Estimated by a model fitted to DFT

- Sb (0001)–C-terminated Ti₃AlC (111) interface: ML-estimated r2SCAN+rVV10 (remark: this method has passed no lab check, and failed one on pairs that react) interfacial work of separation 1.29 J m⁻²
- cubic CaO (100) deposited on MoSi2-type OsAl₂ (001): ML-estimated r2SCAN+rVV10 interfacial work of separation 0.97 J m⁻²